Surrogate-model predictions for materials that may not exist (not first-principles results).

crystal, symmetry, functional, result
C2 Mn1 S4 Ta4, No. 10, ML-DFT (r2SCAN), plasmonic figure of merit −ε′/ε″ at 633 nm 0.0
Al1 Ga1 Sr2 Te5, No. 36, ML-r2SCAN+rVV10 and r2SCAN, highest infrared intensity among the vibrational modes 476 km/mol